Crystal; Theory; Remark; Density (d) [g/cc]
Si0.4Ca0.23P0.21Al0.16OxNy glass (N/(N+O) = 0.34); ML-r2SCAN+rVV10; a learned potential made the glass; 2.84
amorphous Al–Si–Mg–O (22.6 at.% Al, 10.9 at.% Si, 5.4 at.% Mg and 61.1 at.% O); ML-r2SCAN+rVV10; a learned potential made the glass; 2.88
Pb39Sn50Te11 glass; ML-r2SCAN+rVV10; a learned potential made the glass; 7.15
amorphous Zr90Cu10 oxide; ML-r2SCAN+rVV10; a learned potential made the glass; 5.56